Estimates, from a fitted model

# ML-estimated bulk modulus [gigapascals]; ML-estimated thermal conductivity [W/(m K)]
Sr0.92Ni4Sb7.2Sn4.8 = 83 13.5
Sr5P4SO18 = 80 1.66
Sr2GdTlCo2O7 = 122 1.86
LuBr3O6 = 34.0 1.75
Tl4C5O12 = 23.2 1.15
cobalt dinitride = 230 40.2
Mn4Nb2S9 = 62 1.98
Co0.95K0.05As3 = 122 8.8
TeH = 10.8 2.97
Cs3Ga3Ge7Se20 = 22.8 0.63
Ir2Sn7 [P212121] = 100 11.3
Nb2GaSe = 139 12.0
La2Mg3ReO8 = 140 2.85
Cs2TeO4 = 23.3 1.21
CeSnPt0.7Ni0.3 = 96 1.40
Pd(CrCl4)Cl = 16.6 2.06
SmNb4Bi12 = 73 5.3
Ni0.7Co0.3Ru2 = 267 41.6
Be22Nb = 133 63
Se5As3 [Pnma] = 18.9 1.30
Co2O4Zr = 166 3.54
Zr2C [P63/mmc] = 137 31.3
BaFe4S7 = 45.1 2.55
N6Te [Pmna] = 11.7 2.37
GaSi2HO6 [P-1] = 59 4.74
NaB12 = 171 42.7
VGa2 = 110 5.4
Nb0.3Mo0.7B2 = 282 51
K1.43Na0.57MgC2O6 = 56 2.08
europium(II) molybdate = 89 3.94
FeMgCu = 88 24.0
In6Cu3Pd2Se14 = 42.5 1.80